Task: estimate the ML-DFT (r2SCAN) result for Tc in Au at 450 K.
Answer: GB segregation free energy -0.1 eV

Q: What does ML-r2SCAN+rVV10 give for Ti2AlC(0001) (P6_3/mmc) on top of titanium disilicide (001) (Fddd) (remark: this method failed a lab check)?
A: The work of separation is 4.4 J/m2.

Task: estimate the ML-r2SCAN+rVV10 result for hexagonal La2MnTe3P3 (P6_3/mmc, No. 194).
Answer: bulk modulus B 50 GPa

Q: What does ML-DFT (r2SCAN) give for trigonal Sc9BTe2C2Se4 (P-3m1, No. 164)?
A: The orientation-averaged linear expansion coefficient α(300 K) is 11 ppm/°C.

Q: What does ML-DFT (r2SCAN) give for tetragonal RuTaMnCu (P4mm, No. 99)?
A: The modulus of elasticity in shear is 85 GPa.

Task: estimate the ML-r2SCAN+rVV10 result for gold(100) (Fm-3m) on top of cadmium bromide (0001) (P6_3mc) [4H polytype] (remark: this method failed a lab check).
Answer: work of separation 0.4 J/m2

Q: What does ML-r2SCAN+rVV10 with HSE06 band edges give for V(110) on La-ended La2SiO5(010) (X1 oxyorthosilicate structure)?
A: The n-SBH is 1.7 eV.

Task: estimate the ML-DD-RSH-CAM result for N_O in orthorhombic BaO3 (Aea2, No. 41) (remark: further charges may be stable).
Answer: (0/-1) defect level above the top of the valence band 4.8 eV